Approximate values: calculated results with some random noise added.

Method: approximate r2SCAN; property: E_mig within the (0 0 1) plane; structure: V(Y)-mediated Be(Y) diffusion in rhombohedral yttrium oxide fluoride (-4 charge state) (remark: The guest and the vacancy have formal charges of one sign, so they may repel, and be kept together only by the definition; The lowest form's or the saddle's largest moves, in the smaller cell and then in HSE06, add up to over 0.8 Å, so HSE06's value is less sure); value: about 2.91 eV.
For migration of the chromium interstitial in ordered ferroelectric hafnium zirconate (+3 charge state, unpaired electrons: 3), the migration energy along [1 0 0] expected from approximate HSE06 is 3.91 eV.
For V(Rh)-mediated Ge(Rh) diffusion in fcc elemental rhodium, the E_mig for 3D diffusion at the approximate r2SCAN level of theory is about 1.49 eV.
As for C migration by the interstitial mechanism in BN (F-43m, zinc-blende, charge 0), the E_mig for 3D diffusion with approximate HSE06 comes out at about 1.6 eV.
Within approximate r2SCAN, the migration energy along [1 0 0] for Zr migration by the interstitial mechanism in HfO2 (P21/c, monoclinic, charge +4) comes to 2.6 eV.
Approximate HSE06 predicts the migration energy along [0 1 0] for migration of the platinum interstitial in orthorhombic yttrium(III) fluoride (neutral) to be about 1.3 eV.
The short answer is that the approximate r2SCAN E_mig within the (0 0 1) plane for migration of the aluminum interstitial in 4H-carborundum (+3 charge state) is about 1.90 eV.
Based on approximate HSE06, the migration energy along [1 0 0] for V(O)-mediated N(O) diffusion in zircon-type hafnium(IV) silicate (+1 charge state) (remark: In r2SCAN a form with the empty site further from the guest, or the host further rearranged, lies up to 0.4 eV below the lowest compact form) is estimated at about 1.95 eV.
For a system consisting of migration of the gallium interstitial in monoclinic zirconium(IV) oxide (+3 charge state), the approximate HSE06 E_mig within the (1 0 0) plane is 2.4 eV.
The value we adopt for the approximate r2SCAN E_mig within the (0 0 1) plane of migration of the calcium interstitial in wurtzite gallium mononitride (+2 charge state) is 1.3 eV.
Our approximate r2SCAN estimate of the migration energy along [1 -1 0] for V(Ge)-mediated Al(Ge) diffusion in rutile germanium(IV) oxide (-5 charge state) (remark: The guest and the vacancy have formal charges of one sign, so they may repel, and be kept together only by the definition) is 3.2 eV.
